Machine-learning estimates, not calculations

- cubic FeCo(110)/hexagonal YB2(11-20) interface: ML-r²SCAN+rVV10 work of separation 3.03 J/m²
- Fm-3m Co2MnSn(100) on Pnma SrHfO3(010): ML-r²SCAN+rVV10 (remark: this method failed a lab check: work of separation) work of separation 2.39 J/m²
- P42/mnm TaO2(100) on I4/mmm Pa(110): ML-r²SCAN+rVV10 work of separation 2.89 J/m²
- I4/mcm W5Si3(100) on Pm-3m TmIn3(110): ML-r²SCAN+rVV10 work of separation 2.48 J/m²
- orthorhombic YSi(111)/tetragonal BaTiO3(100) interface: ML-r²SCAN+rVV10 (remark: this method failed a lab check: work of separation) work of separation 1.61 J/m²
- I4/mmm Pt2Si(101) on Fd-3m Ge(100): ML-r²SCAN+rVV10 (remark: this method failed a lab check: work of separation) work of separation 2.41 J/m²
- tetragonal Mo5Si3(101)/tetragonal TiAl(101) interface: ML-r²SCAN+rVV10 work of separation 4.17 J/m²
- P-31c Ti3O(10-11) on Pm-3m SmRh(110): ML-r²SCAN+rVV10 work of separation 3.37 J/m²
- hexagonal Mg(0001)/layered antiperovskite Na4OI2(001) interface: ML-r²SCAN+rVV10 (remark: this method failed a lab check: work of separation) work of separation 0.16 J/m²
- hexagonal Ti2GaC(10-10)/cubic BP(100) interface: ML-r²SCAN+rVV10 (remark: this method failed a lab check: work of separation) work of separation 2.79 J/m²
- MAX-phase Zr2InN(0001)/trigonal SrMg2N2(10-11) interface: ML-r²SCAN+rVV10 (remark: this method failed a lab check: work of separation) work of separation 1.12 J/m²
- hexagonal AlB2(10-12)/cubic CoSi(100) interface: ML-r²SCAN+rVV10 work of separation 2.92 J/m²